ML-r²SCAN predicts that BiV deposited on ZrO₂ (remark: a learned potential made the glass; this method failed a lab check) has an effective work function of 4.3 eV.

ML-r²SCAN predicts that crystalline Y₃AlN₄ deposited on HfO₂ (remark: a learned potential made the glass; this method failed a lab check) has an effective work function of 3.6 eV.

ML-r²SCAN gives Pt₃Ru deposited on HfO₂ (remark: a learned potential made the glass; this method failed a lab check) an effective work function of 5.0 eV.

ML-r²SCAN predicts that crystalline HfNi deposited on ZrO₂, interfacial oxygen 4.5 nm⁻² (remark: a learned potential made the glass; this method failed a lab check) has an effective work function of 3.6 eV.

ML-r²SCAN gives Cd₃Lu deposited on ZrO₂ (remark: a learned potential made the glass; this method failed a lab check) an effective work function of 3.6 eV.

ML-r²SCAN gives Cr₃Nb deposited on ZrO₂ (remark: a learned potential made the glass; this method failed a lab check) an effective work function of 4.0 eV.

ML-r²SCAN predicts that Au₃Y deposited on ZrO₂ (remark: a learned potential made the glass; this method failed a lab check) has an effective work function of 3.9 eV.

ML-r²SCAN predicts that crystalline Lu deposited on Al₂O₃ (remark: a learned potential made the glass; this method failed a lab check) has an effective work function of 3.3 eV.

ML-r²SCAN gives Zr₃Ag deposited on Al₂O₃ (remark: a learned potential made the glass; this method failed a lab check) an effective work function of 3.7 eV.

ML-r²SCAN predicts that Tl₃Cu deposited on HfSiO₄ (remark: a learned potential made the glass; this method failed a lab check) has an effective work function of 4.0 eV.

ML-r²SCAN predicts that Tl₃W deposited on Al₂O₃ (remark: a learned potential made the glass; this method failed a lab check) has an effective work function of 3.8 eV.

ML-r²SCAN gives crystalline Pt3W on amorphous ZrO2 (remark: a learned potential made the glass; this method failed a lab check) an effective work function of 4.7 eV.

ML-r²SCAN gives largely disordered Cd3Pt on amorphous HfO2 (remark: a learned potential made the glass; this method failed a lab check) an effective work function of 4.1 eV.

ML-r²SCAN predicts that crystalline IrRu deposited on ZrO₂ (remark: a learned potential made the glass; this method failed a lab check) has an effective work function of 4.8 eV.

ML-r²SCAN predicts that crystalline Ti₃AlN₄ deposited on Al₂O₃ (remark: a learned potential made the glass; this method failed a lab check) has an effective work function of 3.3 eV.

ML-r²SCAN gives Ni3Sb on amorphous ZrO2 (remark: a learned potential made the glass; this method failed a lab check) an effective work function of 4.3 eV.

ML-r²SCAN predicts that Ga₃Nb deposited on HfSiO₄ (remark: a learned potential made the glass; this method failed a lab check) has an effective work function of 4.3 eV.

ML-r²SCAN gives crystalline Hf₃YC₄ deposited on Al₂O₃ (remark: a learned potential made the glass; this method failed a lab check) an effective work function of 3.6 eV.

ML-r²SCAN predicts that Mo₃Ba deposited on HfO₂ (remark: a learned potential made the glass; this method failed a lab check) has an effective work function of 3.3 eV.

ML-r²SCAN predicts that MgV deposited on HfO₂ (remark: a learned potential made the glass; this method failed a lab check) has an effective work function of 3.3 eV.

ML-r²SCAN gives OsMo deposited on ZrO₂ (remark: a learned potential made the glass; this method failed a lab check) an effective work function of 4.2 eV.

ML-r²SCAN predicts that Zr₃Si deposited on HfO₂ (remark: a learned potential made the glass; this method failed a lab check) has an effective work function of 3.5 eV.

ML-r²SCAN predicts that BaSn deposited on HfSiO₄ (remark: a learned potential made the glass; this method failed a lab check) has an effective work function of 3.6 eV.

ML-r²SCAN gives CuPd on amorphous HfO2 (remark: a learned potential made the glass; this method failed a lab check) an effective work function of 4.6 eV.